Estimated by a model fitted to DFT

{"compound": "bixbyite In2O3", "system": "nearest-neighbour pair of a single Sc atom replacing In and substitutional Cd on the In site", "method": "ML-HSE06", "charge-neutral pair binding energy [eV]": 0.27}
{"compound": "HfZrO4", "space_group": "Pc", "system": "N interstitial as a nearest neighbour of the La_Hf substitutional defect, an ordered alloy", "method": "ML-HSE06", "defect-pair binding energy for La_Hf(-1) + N_i(+3) → La_Hf–N_i(+2) [eV]": 0.89}
{"compound": "zinc-blende AlAs", "space_group": "F-43m", "system": "Cl_As-Zn_Al pair", "method": "surrogate HSE06", "remark": "shallow levels aren't counted", "transition level above valence band (0/-1) [eV]": 1.79}
{"compound": "baddeleyite (ZrO2)", "system": "W on Zr's site next to interstitial H", "method": "ML-HSE06", "binding energy (positive if they attract) (W_Zr(+1) + H_i(+1) → W_Zr–H_i(+2)) [eV]": -0.02}
{"compound": "wurtzite GaN", "space_group": "P63mc", "system": "Si on Ga's site next to interstitial Be", "method": "estimated HSE06", "remark": "shallow levels aren't counted", "E(+3/+1) − E_VBM [eV]": 2.81}
{"compound": "theta-Al2O3", "system": "Cu on Al's site next to interstitial N", "method": "estimated HSE06", "remark": "shallow levels aren't counted", "transition level above valence band (+2/+1) [eV]": 0.33}
{"compound": "h-BN", "system": "C_B-Sr_B pair", "method": "surrogate HSE06", "remark": "shallow levels aren't counted", "0/-1 thermodynamic level (from VBM) [eV]": 4.54}
{"compound": "bixbyite Sc2O3", "system": "nearest-neighbour pair of the C-on-Sc substitution and Zn substituting for Sc", "method": "ML-HSE06", "pair binding energy for a Fermi level at mid-gap [eV]": 0.9}